Approximate values: calculated results with some random noise added.

Entry for the InAsP (25% P)/GaSb heterojunction on a (110) GaSb substrate: approximate HSE06 + SOC conduction band offset (GaSb relative to InAs<sub>0.75</sub>P<sub>0.25</sub>) = 0.74 eV.
Next is Al0.125Ga0.875N/Al0.375Ga0.625N on GaN(0001), where approximate HSE06 + SOC puts the conduction band offset (Al<sub>0.375</sub>Ga<sub>0.625</sub>N relative to Al<sub>0.125</sub>Ga<sub>0.875</sub>N) at about 0.4 eV.
If approximate HSE06 + SOC is used for GaAs/ZnSe on GaAs(110) (remark: this method failed a lab check: barrier for electrons), the resulting conduction band offset (ZnSe relative to GaAs) is 0.17 eV.
Result for the In<sub>0.375</sub>Al<sub>0.375</sub>Ga<sub>0.25</sub>P/In<sub>0.125</sub>Ga<sub>0.875</sub>P<sub>0.6875</sub>Sb<sub>0.3125</sub> heterojunction on a (001) GaAs substrate, approximate HSE06 + SOC level, conduction band offset (In<sub>0.125</sub>Ga<sub>0.875</sub>P<sub>0.6875</sub>Sb<sub>0.3125</sub> relative to In<sub>0.375</sub>Al<sub>0.375</sub>Ga<sub>0.25</sub>P): about 0.21 eV.
With the approximate HSE06 + SOC functional, the conduction band offset (InAs<sub>0.6875</sub>P<sub>0.3125</sub> relative to In<sub>0.75</sub>Al<sub>0.25</sub>As) for In0.75Al0.25As/InAs0.6875P0.3125 on InAs0.6875P0.3125(001) works out to -0.01 eV.
Turning to the AlGaSb (87.5% Al)/AlGaSb (68.75% Al) heterojunction on a (110) InAs substrate, the approximate HSE06 + SOC conduction band offset (Al<sub>0.6875</sub>Ga<sub>0.3125</sub>Sb relative to Al<sub>0.875</sub>Ga<sub>0.125</sub>Sb) amounts to 0.0 eV.
Question: For In0.5Ga0.5P/Al0.5Ga0.5As on In0.5Ga0.5P(001), what is the conduction band offset (Al<sub>0.5</sub>Ga<sub>0.5</sub>As relative to In<sub>0.5</sub>Ga<sub>0.5</sub>P) in approximate HSE06 + SOC? Answer: about 0.3 eV.
Result for the β-Al<sub>0.75</sub>In<sub>0.25</sub>GaO<sub>3</sub>/β-(In<sub>0.125</sub>Ga<sub>0.875</sub>)<sub>2</sub>O<sub>3</sub> heterojunction on a (010) β-Al<sub>0.75</sub>In<sub>0.25</sub>GaO<sub>3</sub> substrate, approximate dielectric-dependent hybrid + SOC level, conduction band offset (β-In<sub>0.25</sub>Ga<sub>1.75</sub>O<sub>3</sub> relative to β-Al<sub>0.75</sub>In<sub>0.25</sub>GaO<sub>3</sub>): about -0.51 eV.
The approximate HSE06 + SOC value of the conduction band offset (AlAs<sub>0.3125</sub>P<sub>0.4375</sub>Sb<sub>0.25</sub> relative to In<sub>0.375</sub>Al<sub>0.625</sub>As<sub>0.9375</sub>Sb<sub>0.0625</sub>) for the In<sub>0.375</sub>Al<sub>0.625</sub>As<sub>0.9375</sub>Sb<sub>0.0625</sub>/AlAs<sub>0.3125</sub>P<sub>0.4375</sub>Sb<sub>0.25</sub> heterojunction on a (001) In<sub>0.25</sub>Ga<sub>0.75</sub>As substrate is about -0.15 eV.
The approximate HSE06 + SOC prediction for the conduction band offset (AlAs<sub>0.625</sub>P<sub>0.375</sub> relative to In<sub>0.1875</sub>Al<sub>0.3125</sub>Ga<sub>0.5</sub>As) of In0.1875Al0.3125Ga0.5As/AlAs0.625P0.375 on GaAs(001) is about -0.35 eV.
Note that the approximate HSE06 + SOC conduction band offset (ZnS<sub>0.25</sub>Te<sub>0.75</sub> relative to In<sub>0.8125</sub>Al<sub>0.1875</sub>As) for the InAlAs (81.25% In)/ZnSTe (75% Te) heterojunction on a (110) InP substrate (remark: this method failed a lab check: barrier for electrons) is 0.9 eV.
We consider the InAlAs (31.25% In)/InAsP (37.5% P) heterojunction on a (110) InP substrate, for which the approximate HSE06 + SOC conduction band offset (InAs<sub>0.625</sub>P<sub>0.375</sub> relative to In<sub>0.3125</sub>Al<sub>0.6875</sub>As) is -0.4 eV.
Approximate HSE06 + SOC predicts the conduction band offset (Al<sub>0.875</sub>Ga<sub>0.125</sub>N relative to Al<sub>0.75</sub>Ga<sub>0.25</sub>N) for Al0.75Ga0.25N/Al0.875Ga0.125N on AlN(0001) to be about 0.4 eV.
Question: For the Ba<sub>0.5</sub>Pb<sub>0.5</sub>Ti<sub>0.75</sub>Ge<sub>0.25</sub>O<sub>3</sub>/AgSbO<sub>3</sub> heterojunction on a (001) AgSbO<sub>3</sub> substrate (remark: this method failed a lab check: barrier for electrons), what is the conduction band offset (AgSbO<sub>3</sub> relative to Ba<sub>0.5</sub>Pb<sub>0.5</sub>Ti<sub>0.75</sub>Ge<sub>0.25</sub>O<sub>3</sub>) in approximate dielectric-dependent hybrid + SOC? Answer: about -2.14 eV.
